{"formula": "cubic HfPdSn(100) grown on rhombohedral Al2O3(01-12)", "xc": "ML-r2SCAN+rVV10 with HSE06 band edges", "valence band discontinuity ΔEv (positive if higher in the film) [eV]": 4.29}
{"formula": "amorphous Si0.55La0.24Al0.21O1.78", "xc": "ML-r2SCAN meta-GGA", "remark": "a learned potential made the glass", "estimated band gap including tail states [eV]": 4.42}
{"formula": "ScCu2Ga/GaSb(110)", "xc": "ML-r2SCAN meta-GGA", "specific interfacial energy [J/m2]": 0.27}
{"formula": "Li9Sc6Ta6In9Cu2", "sg": "R-3m", "case": "(0001) surface", "xc": "ML-r2SCAN meta-GGA", "γ_surf [J/m2]": 0.92}
{"formula": "Ir3Ni", "sg": "P-6m2", "xc": "ML-r2SCAN meta-GGA", "plasma frequency ωp [eV]": 6.77}
{"formula": "Ag6 Mn1 Se7 Ta4(100) surface", "sg": "P2_1/c, No. 14", "xc": "ML-r2SCAN meta-GGA", "H adsorption energy (r2SCAN) [eV]": 0.19}
{"formula": "VNiCuAu", "sg": "F-43m", "xc": "ML-r2SCAN meta-GGA", "estimated band gap Eg [eV]": 0.00}
{"formula": "ZrBi/β-Ga2O3(100)", "xc": "ML-r2SCAN with HSE06 band edges", "remark": "this method failed a lab check", "n-type Schottky barrier height [eV]": 0.03}